Machine-learning estimates for real and hypothetical materials (not simulated directly).

At the ML-r²SCAN+rVV10 level, C₃H₁₄FGe₂InN₂O₇ (space group P1̄, No. 2) shows an electron density-of-states effective mass of 0.7 m_0.

At the ML-r²SCAN+rVV10 level, MgBeSe₂ (space group P4̄m2, No. 115) shows an electron density-of-states effective mass of 0.5 m_0.

At the ML-r²SCAN+rVV10 level, Li₂MgSnSe₄ (space group P2/m, No. 10) shows an electron density-of-states effective mass of 0.5 m_0.

According to ML-r2SCAN, Sm₁₃Lu₃O₂₄ (space group P1, No. 1) has an electron density-of-states effective mass of 0.5 m_0.

According to ML-r²SCAN+rVV10, BaSr₂Sc₃Ag₃Te₉ (space group Pc, No. 7) has an electron density-of-states effective mass of 1.2 m_0.

According to ML-r²SCAN+rVV10, Cs₃Y₄Ga₃Te₆Se₆ (space group P1̄, No. 2) has an electron density-of-states effective mass of 1.2 m_0.

According to ML-r²SCAN+U, Ni₂CuF₈ (space group C2/m, No. 12) has an electron density-of-states effective mass of 6 m_0.

According to ML-r2SCAN, Li₃ScMn₂S₆ (space group P1̄, No. 2) has an electron density-of-states effective mass of 2.6 m_0.

According to ML-r2SCAN, AuPbTeO₆ (space group C2/c, No. 15) has an electron density-of-states effective mass of 3 m_0.

At the ML-r2SCAN level, Ba₂Ca₄Nb₃Ga₃O₁₈ (space group P3m1, No. 156) shows an electron density-of-states effective mass of 4 m_0.

According to ML-r²SCAN+rVV10, TlSi₂P₁₀H₄C₅N₄ (space group Pc, No. 7) has an electron density-of-states effective mass of 3 m_0.

At the ML-r²SCAN+rVV10 level, Tl₂TeS₂ (space group P1, No. 1) shows an electron density-of-states effective mass of 0.7 m_0.

According to ML-r²SCAN+U+rVV10, Rb₂UVBr₆ (space group C2/m, No. 12) has an electron density-of-states effective mass of 1.8 m_0.

According to ML-r²SCAN+rVV10, LiTiPtTl (space group F4̄3m, No. 216) has an electron density-of-states effective mass of 5 m_0.

According to ML-r²SCAN+rVV10, HgMgTe₂ (space group P4̄m2, No. 115) has an electron density-of-states effective mass of 0.11 m_0.

According to ML-r²SCAN+rVV10, CsUTe₂F (space group P2₁/m, No. 11) has an electron density-of-states effective mass of 9 m_0.

According to ML-r²SCAN+rVV10, B4H4CdN10 (space group Pbcn) has an electron density-of-states effective mass of 1.3 m_0.

At the ML-r²SCAN+rVV10 level, C₈H₁₅ClAs₄S₃ (space group P1̄, No. 2) shows an electron density-of-states effective mass of 4 m_0.

According to ML-r²SCAN+U, Li₁₅Cr₈Cl₄F₂₈ (space group P1̄, No. 2) has an electron density-of-states effective mass of 10 m_0.

At the ML-r2SCAN level, double perovskite Ba₂CaIrO₆ shows an electron density-of-states effective mass of 1.4 m_0.

At the ML-r²SCAN+U level, Ca₂InMoO₆ (space group C2/m, No. 12) shows an electron density-of-states effective mass of 4 m_0.

At the ML-r²SCAN+rVV10 level, PbIn₂TeS₆ (space group C2/c, No. 15) shows an electron density-of-states effective mass of 1.2 m_0.

According to ML-r²SCAN+U, CuCoPdO₄ (space group Imma, No. 74) has an electron density-of-states effective mass of 1.1 m_0.

At the ML-r2SCAN level, Ca₁₀(O₂)(PO₄)₆ (space group P3̄, No. 147) shows an electron density-of-states effective mass of 2.5 m_0.